Predictions of a model fitted to DFT for possibly hypothetical materials (not first-principles results).

Ca₃Si₅ in Cmcm was studied in ML-r²SCAN, where its cohesive energy equals 4.11 eV per atom. Within ML-r²SCAN+rVV10, V₃O₆(PO₄) in P4̄m2 is found to have a pressure derivative of the band gap of -15 meV/GPa. Within ML-r²SCAN + spin-orbit coupling, barytocalcite Ba₀.₅Ca₀.₅CO₃ is found to have a VB spin-splitting coefficient α of 0.0000 eV Å. Within ML-r²SCAN, Nb₃Rh₃Pd₂ in Immm is found to have a density of 10.8 g/cm^3. Within ML-r²SCAN, Ir2ZnB2 in I4/mmm is found to have a density of electronic states at εF of 0.126 per eV per atom. Within ML-r²SCAN+rVV10, Cs₂LiAsS₄ in Fddd is found to have a vib. free energy (200 K) of 4.0 meV/atom. Within ML-r²SCAN, NiIn₅ in P3̄ is found to have a slope of ln(magnetic moment) vs. ln(volume) of 3.60. Y₁₅Sc₂CuB₄Se in P4̄m2 was studied in ML-r²SCAN, where its maximum plasma frequency equals 1.29 eV. Hf₂TaC in C2 was studied in ML-r²SCAN, where its resistivity–mean free path product (ρλ) equals 22.2 ×10⁻¹⁶ Ω m². Ni₄GaSi in Pmc2₁ was studied in ML-r²SCAN, where its opaque-surface solar absorptance α_sol equals 40.0 %. ScNiCo in P4/nmm was studied in ML-r²SCAN, where its reflectivity at the bottom of the spectral dip equals 50.9 %. Within ML-r²SCAN, Sr₉Mg₂Si₄MoAs₁₂N₃ in C2/c is found to have a highest longitudinal-optic (LO) polar mode frequency of 817 cm⁻¹.